# Predictions of a model fitted to DFT

ML-r2SCAN with hybrid band edges predicts that an a-Ta0.9Be0.1O2.35 gate dielectric on Si (remark: a learned potential made the glass; this method failed a lab check) has an electron barrier of 0.63 eV.
ML-HSE06+SOC gives the Si0.96875Ge0.03125/ZnSe0.5625Te0.4375 heterojunction, strained to GaAs (001) (remark: this method failed a lab check) an electron barrier from the first layer into the second of 0.79 eV.
an ML model of a dielectric-dependent hybrid+SOC gives the Ca0.5Pb0.5SnO3/Ba0.5Sr0.5TiO3 heterojunction, strained to PrScO3 (001) (remark: this method failed a lab check) a hole barrier from the first layer into the second of 0.31 eV.
ML-HSE06+SOC predicts that In0.5625Ga0.4375As/In0.625Al0.125Ga0.25As on In0.55Ga0.45As(001) (remark: this method failed a lab check) has a hole barrier from the first layer into the second of 0.06 eV.
ML-r2SCAN+rVV10, averaged at 300 K gives As2O5 (Pnma) a mean hole mass of 4.2 mₑ.
ML-DFT-r2SCAN predicts that Ti0.53B0.47O1.77 glass (remark: a learned potential made the glass) has a static dielectric constant of 13.6.
ML-r2SCAN+rVV10 with HSE06 band edges predicts that scheelite-type SrZnF4(001) covered by orthorhombic CaNb2O4(100) has a valence offset (film less substrate) of 6.34 eV.
ML-r2SCAN+rVV10 predicts that an orthorhombic SrHfO3(001)/double perovskite Ca3WO6(010) junction (remark: this method failed a lab check) has a work of separation of 2.89 J/m².
ML-RPBE gives the (110) facet of Zr3Sc12In17Co3Sn2 (P4/mmm) an adsorption energy of H by RPBE of -0.69 eV.
ML-DFT-r2SCAN gives LiCuO (I4/mmm) (remark: without LO-TO splitting) a highest zone-center phonon of 644 cm-1.
an ML model of a dielectric-dependent hybrid+SOC predicts that the β-AlGaO3/β-Al0.5In0.25Ga1.25O3 heterojunction, strained to β-Al0.25Ga1.75O3 (−201) (remark: this method failed a lab check) has a hole barrier from the first layer into the second of -0.35 eV.
ML-DFT-r2SCAN gives CsTl(SO4)2 (R-3) a hole mass of 6.8 m_e.
ML-DFT-r2SCAN predicts that the (01-12) facet of Ca2Fe2O5 (R-3m) has a surface energy of 0.96 J/m2.
ML-r2SCAN with HSE06's shift predicts that silicon aluminum boron oxynitride glass (Si0.66Al0.18B0.16O0.563N0.845) (remark: a learned potential made the glass; this method failed a lab check) has an estimated Tauc gap of 4.93 eV.
ML-DFT-r2SCAN gives HfTh2Si2C (P4/nbm) a plasma frequency of 2.57 eV.
ML-r2SCAN+rVV10 predicts that C9H6Br3N (P-1) has an estimated band gap of 3.08 eV.